Q: What does ML-DFT (r2SCAN) give for Gd(SO3)Cl (Pnma) (remark: without LO-TO splitting)?
A: The highest zone-center phonon is 1118 cm⁻¹.

Q: What does ML-DFT (r2SCAN) give for NH4FeBr3 (P1) (remark: without LO-TO splitting)?
A: The highest zone-center phonon is 3465 cm⁻¹.